Sr₂GeSe₃ (C2/c, No. 15) by ML-r2SCAN+rVV10 => direction-averaged phonon thermal conductivity of the isotopically pure crystal at 300 K from the Boltzmann transport equation with r2SCAN 0.98 W/m·K
Ba₂Cu₂P₂Se₂O₁₃ (C2/c, No. 15), at 300 K by ML-r²SCAN => lattice contribution to thermal conductivity in the isotopically pure limit 1.28 W/m·K